Surrogate-model predictions

[estimated r²SCAN+rVV10] K2SnCl6 (100) (Fm-3m) covered by Nb2Se (001) (C2/m) (remark: this method failed a lab check: work of separation): work of interfacial separation = 0.4 J m-2
[estimated r²SCAN+rVV10] Pm-3n V3Sn(110) on P63/mmc Zr(0001): work of interfacial separation = 4.19 J m-2